## NaBa2IrO6 [Fm-3m]
ML-HSE06 hybrid DFT results
predicted energy gap: 0.49 eV

## C8H20NiO4P2S4 [P21/c]
ML-GW (G0W0@HSE06) results
predicted energy gap: 4.89 eV